Machine-learning estimates, not calculations

With ML-estimated HSE06, we obtain for an extra Fe atom between lattice sites in the first coordination shell of Co on the C sublattice in 4H-SiC a fixed-charge binding energy (q = +2) of 0.54 eV.
With ML-estimated r2SCAN, we obtain for Al_i with charge +1 in ZrSiO4 (space group I41/amd) (zircon-type) a migration energy of 0.54 eV.
Calculations on the In_Hf-Mn_i complex in monoclinic HfO2 with ML-estimated HSE06 (remark: shallow levels aren't counted) yield a (+1/0) level measured from the valence band maximum of 3.05 eV.
With ML-predicted HSE06, we obtain for Be in place of one Ga atom next to a Co atom at an interstitial site in wurtzite GaN a complex binding energy with E_F at mid-gap of 1.62 eV.
Calculations on the Cu_Hf-Si_Hf complex in HfZrO4 (space group Pc) (an ordered alloy) with ML-predicted HSE06 (remark: shallow levels aren't counted) yield a transition level below conduction band (-2/-3) of 2.71 eV.
With ML-predicted HSE06, we obtain for the 1NN complex of the Be_Ti substitutional defect with an extra F atom between lattice sites in anatase TiO2 (space group I41/amd) a binding energy (positive if they attract) (Be_Ti(-2) + F_i(-1) → Be_Ti–F_i(-3)) of 0.17 eV.
With estimated HSE06, we obtain for O substituting for As directly beside Si on the As sublattice in cubic BAs (space group F-43m) a charge-conserving binding energy for O_As(0) + Si_As(-1) → O_As–Si_As(-1) of 0.2 eV.
With ML-HSE06, we obtain for Ge on the Si sublattice next to the P_O substitutional defect in quartz (SiO2) (space group P3221) (remark: shallow levels aren't counted) a transition level above valence band (0/-1) of 3.9 eV.
With estimated HSE06, we obtain for a H_i interstitial next to a Mn interstitial in wurtzite ZnO (remark: shallow levels aren't counted) a transition level above valence band (+4/+3) of 0.21 eV.
With ML-estimated HSE06, we obtain for an interstitial Cr atom directly beside Ga occupying one Sb site in zinc-blende GaSb (remark: shallow levels aren't counted) a (0/-1) level measured from the valence band maximum of 0.58 eV.
With estimated HSE06, we obtain for sulfur in place of one carbon atom beside bismuth in place of one carbon atom in diamond a binding energy (positive if they attract) (Bi_C(0) + S_C(0) → Bi_C–S_C(0)) of 2.62 eV.
Calculations on the nearest-neighbour pair of Cd on the Ga sublattice and Al substituting for Ga in β-Ga2O3 with estimated HSE06 yield a reaction energy gain for Al_Ga(0) + Cd_Ga(-1) → Al_Ga–Cd_Ga(-1) of 0.05 eV.
Calculations on a single Na atom replacing Ga with Y on the Ga sublattice as its nearest neighbour in zinc-blende GaAs with surrogate HSE06 (remark: shallow levels aren't counted) yield a transition level above valence band (-1/-2) of 0.36 eV.
Calculations on Ca_Cu bound to a nearest-neighbour Cu vacancy in Cu (fcc) with surrogate r2SCAN yield a diffusion barrier of 1.04 eV.
Calculations on vacancy-assisted Ge on W sites (with V_W) in bcc W with ML-estimated r2SCAN yield a kinetic barrier to long-range diffusion of 2.19 eV.
With estimated HSE06, we obtain for the Na_i defect paired with interstitial H at nearest-neighbour distance in 2H-WSe2 a binding energy (positive if they attract) (Fermi level at mid-gap) of -0.35 eV.
Calculations on the interstitial Pd atom in the 0 charge state in litharge-type SnO with ML-r2SCAN yield a long-range migration barrier of 0.71 eV.
Calculations on the 1NN complex of Li on the Ge sublattice with Sn occupying one Ge site in zinc-blende SiGe (space group F-43m) (an ordered alloy) with ML-estimated HSE06 (remark: shallow levels aren't counted) yield a transition level above valence band (0/-1) of 0.13 eV.
Calculations on a complex of a Cu_In substitution and a vacancy on the Ga site in CuAu-I ordered InGaAs2 (space group P-4m2) (an ordered alloy) with estimated HSE06 yield a binding energy for Cu_In(-1) + v_Ga(-1) → Cu_In–v_Ga(-2) of 0.26 eV.
With estimated HSE06, we obtain for a lithium atom at an interstitial site beside antimony at a germanium site in germanium (remark: shallow levels aren't counted) a charge transition level (+2/0) below the conduction band minimum of 0.11 eV.
Calculations on one Br atom in place of a host S atom with Ti occupying one Mo site as its nearest neighbour in bulk 2H-MoS2 with ML-predicted HSE06 yield a neutral-state association energy of 1.99 eV.
With estimated HSE06, we obtain for one Sr atom in place of a host Al atom directly beside Ga occupying one Al site in wurtzite AlN (space group P63mc) (remark: shallow levels aren't counted) a +2/+1 level relative to the VBM of 0.1 eV.
Calculations on substitutional fluorine on the oxygen sublattice paired with sulfur replacing an oxygen atom in InGaZnO4 (space group P2/m) (an ordered alloy) with surrogate HSE06 (remark: shallow levels aren't counted) yield a transition level for +3/+1 relative to the VBM of 0.78 eV.
With estimated HSE06, we obtain for the lithium interstitial paired with the vanadium interstitial in hexagonal boron nitride (remark: shallow levels aren't counted) a (2+/+) thermodynamic transition level above the valence band edge of 2.5 eV.